# Approximate values from a learned model for possibly hypothetical materials (not simulated directly)

Calculations on non-crystalline (SiO₂)₀.₈₂₄(Nb₂O₅)₀.₀₉₄(B₂O₃)₀.₀₈₂ with ML-r²SCAN (remark: a learned potential made the glass) yield a static k value of 4.89.